Estimates from a network trained on simulations for real and hypothetical materials (not simulated directly):

AgZn2AlS4 in I-42m; ML-DFT (r2SCAN); largest harvesting figure 0.69 GPa
orthorhombic SrCu(MoO3)2 in Pmn21, no. 31; ML-r²SCAN and HSE06; largest harvesting figure 2.93 GPa
tetragonal Zn2GeS4 in I-42m, no. 121; ML-DFT (r2SCAN); largest harvesting figure 0.32 GPa
orthorhombic ZnAl2GeSe6 in P21212, no. 18; ML-r²SCAN+rVV10 and r²SCAN; largest harvesting figure 0.13 GPa
orthorhombic Ag2SnSe3 in Cmc21, no. 36; ML-r²SCAN+rVV10 and r²SCAN; largest harvesting figure 0.71 GPa
Sr3Sc3NbSi2O14 in P321; ML-DFT (r2SCAN); largest harvesting figure 4.02 GPa
cubic Si3As4 in P-43m, no. 215; ML-DFT (r2SCAN); largest harvesting figure 0.52 GPa
Rb2Se3 in Cmc21; ML-r²SCAN+rVV10 and r²SCAN; largest harvesting figure 0.44 GPa